Machine-learning estimates, not calculations

## cubic La (111)/LiNbO<sub>3</sub> (11-20) interface
surrogate r²SCAN+rVV10 results
remark: this method failed a lab check: work of separation
interfacial work of separation: 1.95 J/m²

## SmRh (110)/trigonal SiO<sub>2</sub> (10-11) interface
surrogate r²SCAN+rVV10 results
remark: this method failed a lab check: work of separation
interfacial work of separation: 2.98 J/m²

## Pb (001)–Zr-ended orthorhombic perovskite-structured SrZrO<sub>3</sub> (101) interface
surrogate r²SCAN+rVV10 results
remark: this method failed a lab check: a work of adhesion's change between two substrates
interfacial work of separation: 0.6 J/m²

## BaAg<sub>5</sub> (0001)/Hf (0001) interface
surrogate r²SCAN+rVV10 results
interfacial work of separation: 2.84 J/m²

## Fe<sub>3</sub>C (110)/FeAs<sub>2</sub> (010) interface
surrogate r²SCAN+rVV10 results
remark: this method failed a lab check: work of separation
interfacial work of separation: 2.06 J/m²

## P63/mmc Nb4AlC3(0001) on R-3m PtCoO2(0001)
surrogate r²SCAN+rVV10 results
interfacial work of separation: 7.09 J/m²

## CoGe (001)/NdB<sub>3</sub>O<sub>6</sub> (10-1) interface
surrogate r²SCAN+rVV10 results
remark: this method failed a lab check: work of separation
interfacial work of separation: 1.04 J/m²

## cubic GeTe (110)/Ba<sub>2</sub>SnO<sub>4</sub> (001) interface
surrogate r²SCAN+rVV10 results
interfacial work of separation: 0.56 J/m²

## SrPd<sub>5</sub> (11-21)/CdGeAs<sub>2</sub> (110) interface
surrogate r²SCAN+rVV10 results
remark: this method failed a lab check: work of separation
interfacial work of separation: 2.22 J/m²

## Cu<sub>3</sub>Sn (001)/AlN (0001)A interface
surrogate r²SCAN+rVV10 results
remark: this method failed a lab check: work of separation
interfacial work of separation: 2.14 J/m²

## Pm-3m Pd3Sn(110) on P63/mmc Co(10-10)
surrogate r²SCAN+rVV10 results
interfacial work of separation: 3.54 J/m²

## Cmcm LaRh(010) on R3c Ag3AsSe3(11-20)
surrogate r²SCAN+rVV10 results
remark: this method failed a lab check: work of separation
interfacial work of separation: 1.97 J/m²

## CaGeN<sub>2</sub> (110)/TlBiTe<sub>2</sub> (0001) interface
surrogate r²SCAN+rVV10 results
interfacial work of separation: 0.38 J/m²

## Fm-3m CdF2(111) on R3m MoS2(0001)
surrogate r²SCAN+rVV10 results
interfacial work of separation: 0.3 J/m²

## Fm-3m Ni(111) on P63/mmc Ti3Al(0001)
surrogate r²SCAN+rVV10 results
interfacial work of separation: 4.99 J/m²

## V (110)–fluorite-structured CeO<sub>2</sub> (110) interface
surrogate r²SCAN+rVV10 results
remark: this method failed a lab check: a work of adhesion's change between two substrates
interfacial work of separation: 3.28 J/m²

## CoF<sub>2</sub> (110)/Na<sub>4</sub>OI<sub>2</sub> (001) interface
surrogate r²SCAN+rVV10 results
interfacial work of separation: 0.46 J/m²

## hexagonal MoTe<sub>2</sub> (0001)/TbVO<sub>4</sub> (100) interface
surrogate r²SCAN+rVV10 results
interfacial work of separation: 0.35 J/m²

## Ni<sub>5</sub>Ge<sub>3</sub> (100)/ThNiSn (100) interface
surrogate r²SCAN+rVV10 results
remark: this method failed a lab check: work of separation
interfacial work of separation: 2.97 J/m²

## R-3m Bi3Se4(0001) on Fm-3m TiC(100)
surrogate r²SCAN+rVV10 results
interfacial work of separation: 0.38 J/m²

## Ir (111)–rock salt-structured KCl (110) interface
surrogate r²SCAN+rVV10 results
remark: this method failed a lab check: a work of adhesion's change between two substrates
interfacial work of separation: 0.55 J/m²

## Y<sub>4</sub>C<sub>5</sub> (110)/hexagonal Co (10-11) interface
surrogate r²SCAN+rVV10 results
interfacial work of separation: 3.01 J/m²

## P63/mmc Pt2Si3(0001) on Pm-3m BaSnO3(110)
surrogate r²SCAN+rVV10 results
remark: this method failed a lab check: work of separation
interfacial work of separation: 2.56 J/m²

## Nb<sub>3</sub>Sn (110)/HoTl (110) interface
surrogate r²SCAN+rVV10 results
interfacial work of separation: 3.16 J/m²

## I-42d ZnCN2(110) on Fm-3m Li2Se(110)
surrogate r²SCAN+rVV10 results
interfacial work of separation: 0.81 J/m²

## Nb<sub>2</sub>AlC (0001)/SrPd<sub>5</sub> (0001) interface
surrogate r²SCAN+rVV10 results
interfacial work of separation: 5.36 J/m²

## Hf<sub>2</sub>Si (101)/Sr (10-11) interface
surrogate r²SCAN+rVV10 results
interfacial work of separation: 1.54 J/m²

## KZnF<sub>3</sub> (100)/cubic C (100) interface
surrogate r²SCAN+rVV10 results
interfacial work of separation: 0.87 J/m²

## Ni<sub>3</sub>Sn<sub>4</sub> (001)/GaGeTe (0001) interface
surrogate r²SCAN+rVV10 results
remark: this method failed a lab check: work of separation
interfacial work of separation: 0.44 J/m²

## Ni<sub>3</sub>Sn<sub>4</sub> (100)/RbF (100) interface
surrogate r²SCAN+rVV10 results
remark: this method failed a lab check: work of separation
interfacial work of separation: 0.69 J/m²

## BeS (100)/Mg<sub>2</sub>Sn (110) interface
surrogate r²SCAN+rVV10 results
interfacial work of separation: 0.79 J/m²

## Bi<sub>2</sub>MgO<sub>6</sub> (101)/CrSBr (001) interface
surrogate r²SCAN+rVV10 results
interfacial work of separation: 0.33 J/m²